Surrogate-model predictions

monoclinic IGZO (InGaZnO4) [P2/m], phosphorus-tantalum pair (P_O–Ta_Zn), ordered alloy; surrogate HSE06 hybrid DFT (remark: shallow levels aren't counted); charge-state transition level (6+/8+) referenced to the VBM 0.6 eV
2H-tungsten disulfide [P63/mmc], silver-selenium pair (Ag_W–Se_S); estimated HSE06 hybrid DFT (remark: shallow levels aren't counted); charge-state transition level (2-/-) referenced to the VBM 0.9 eV
2H-molybdenum disulfide, oxygen-carbon pair (O_S–C_i); estimated HSE06 hybrid DFT (remark: shallow levels aren't counted); acceptor ionization energy (-/0) 1.41 eV
zinc-blende gallium arsenide, arsenic-chlorine pair (As_Ga–Cl_i); estimated HSE06 hybrid DFT (remark: shallow levels aren't counted); charge-state transition level (0/+) referenced to the VBM 0.9 eV